Estimates, from a fitted model

For each compound: ML-estimated a lattice parameter [nm]; ML-estimated formation enthalpy per atom [eV/atom]
tetragonal ZrMg [P4/mmm] | 0.317 -0.04
hexagonal P2PtCo [P6_3/mmc] | 0.359 -0.55
In1.55As0.45Se3 [R-3m] | 0.66 -0.47
Rb3NiCl5 [I4/mcm] | 0.87 -1.80
Au3O5 [I4/mcm] | 0.573 0.00
hexagonal Ce23In4Ni7 [P6_3mc] | 1.05 -0.37
Ca0.2Sr0.8N2 [I4/mmm] | 0.444 -0.54
Eu6Nb2Te10 [P-62c] | 1.05 -1.38
LaPd3Si [P4/nmm] | 0.466 -0.90
rhombohedral SrCuS2 [R-3m] | 0.431 -1.29
ZrS0.1Te1.9 [P-3m1] | 0.398 -1.06
cubic Fe3B2Si3O12 [Ia-3d] | 1.01 -2.54
hexagonal Gd0.49Y0.51PtMg [P-62m] | 0.75 -0.91
tetragonal BaGeHNi [P4/nmm] | 0.421 -0.54
rhombohedral LiMoCl6 [R3] | 0.74 -1.25
cubic Ce33Fe13B18O34 [Im-3m] | 0.572 -2.29
cubic MgGa4O7 [Fd-3m] | 0.83 -2.43
rhombohedral O0.68Ce0.32 [R-3m] | 0.518 -3.80
hexagonal KLi2 [P6_3/mmc] | 0.63 0.01
tetragonal Er0.019Yb0.1Sc0.25Gd0.63VIn0.001O4 [I4_1/amd] | 0.74 -3.12
tetragonal Ga2Au5F21 [P4_12_12] | 0.628 -1.55
trigonal BaFe2Sb2 [P-3m1] | 0.424 -0.44
hexagonal TbAuSi [P6_3mc] | 0.429 -0.84
BaMn2P2O8 [R-3] | 0.525 -2.73